# Surrogate-model predictions for known or invented materials (not simulated directly)

Formula	Symmetry	Theory	Bare plasma frequency ω$_{pl}$ [eV]
Ca$_{8}$Sc$_{24}$AlSn$_{3}$	P-42$_{1}$m	ML-r2SCAN meta-GGA	1.10
Au$_{5}$Mg$_{4}$In	P4/mmm	ML-r2SCAN meta-GGA	7.50
SrAuAl$_{6}$	P4/mmm	ML-r2SCAN meta-GGA	4.58
V$_{6}$ZnAl$_{2}$	P4/mmm	ML-r2SCAN meta-GGA	2.54
La$_{2}$Sr$_{3}$Pd$_{4}$	P-3m1	ML-r2SCAN meta-GGA	2.98
Sr$_{2}$Pd$_{3}$CuIn$_{4}$	P31m	ML-r2SCAN meta-GGA	4.97
HoReB$_{4}$	Pbam	ML-r2SCAN meta-GGA	2.57
ScMnCoC$_{2}$	I-4m2	ML-r2SCAN meta-GGA	4.08
Mn2Ir2Cu	C2/m	ML-r2SCAN meta-GGA	2.83
La$_{2}$Mg$_{2}$Rh$_{4}$B	I-42m	ML-r2SCAN meta-GGA	3.08
ScNbN$_{2}$	Pnma	ML-r2SCAN meta-GGA	2.16
Cu$_{3}$Ni$_{6}$Ge$_{4}$Ru	I4/m	ML-r2SCAN meta-GGA	3.84
ZrSc2In3Pt3	P3m1	ML-r2SCAN meta-GGA	2.97
PdPtZn$_{3}$Pb$_{2}$	P6$_{3}$/mmc	ML-r2SCAN meta-GGA	5.27
Y$_{3}$Al$_{2}$Cr$_{2}$Ag$_{2}$Pd$_{13}$	R3m	ML-r2SCAN meta-GGA	2.57
MnSi2Ni4Au	R3m	ML-r2SCAN meta-GGA	4.96
Ca$_{3}$Hf$_{3}$Si$_{6}$Pd$_{3}$Au$_{5}$	I-4m2	ML-r2SCAN meta-GGA	2.48
V3Zn3NiRh7Au3	Pmmn	ML-r2SCAN meta-GGA	2.73
IrGaAl4	I41/amd	ML-r2SCAN meta-GGA	5.56
CaMgAuAl	P1	ML-r2SCAN meta-GGA	3.79
Zr$_{5}$Rh$_{2}$	C2/c	ML-r2SCAN meta-GGA	2.07
EuCo$_{2}$Si$_{2}$	I4/mmm	ML-r2SCAN meta-GGA	3.28
Ta6AgCu	I4/mmm	ML-r2SCAN meta-GGA	4.32
Ba$_{2}$Au$_{3}$Ca	Imm2	ML-r2SCAN meta-GGA	3.47
Mn$_{2}$TiGa	P4/mmm	ML-r2SCAN meta-GGA	4.11
TiIn$_{9}$GaSn$_{4}$Pt$_{6}$	Pm	ML-r2SCAN meta-GGA	3.75
CaPdZnSb$_{2}$	P4/nmm	ML-r2SCAN+rVV10	3.97
Sr$_{8}$Mg$_{2}$In$_{5}$Co	P-3m1	ML-r2SCAN meta-GGA	2.55
LuZn$_{8}$NiIr$_{2}$Pd	P1	ML-r2SCAN meta-GGA	4.00
Pt5FeAl4	P4/mmm	ML-r2SCAN meta-GGA	5.63
Ti$_{2}$NbTe$_{6}$	P-31m	ML-r2SCAN+rVV10	2.60
Mg$_{5}$Pt$_{2}$	P6$_{3}$/mmc	ML-r2SCAN meta-GGA	4.75